Surrogate-model predictions

According to estimated HSE06, a defect pair of a W-on-Hf substitution and C at an interstitial site in HfO2 (hafnia) (Pca21) has a binding energy (positive if they attract) (W_Hf(-6) + C_i(-2) → W_Hf–C_i(-8)) of -0.11 eV.